Surrogate-model predictions (not calculations):

We ran ML-r²SCAN+rVV10 on C6CuLi6N8O4 (P-42m) and found that its shear modulus is 13.7 GPa.
We ran ML-DFT-r2SCAN on a neutral Rh vacancy in CaRh4Zn8 (I4/mmm) (rhodium-rich environment) and found that its E_form is 1.61 eV.
When Al2Pd9Sc (I4/mmm) is calculated with ML-DFT-r2SCAN, the shear modulus is 58 GPa.
We ran ML-r²SCAN+rVV10 on non-crystalline In0.36Ge0.13S0.51 (remark: a learned potential made the glass) and found that its Young modulus is 40.7 GPa.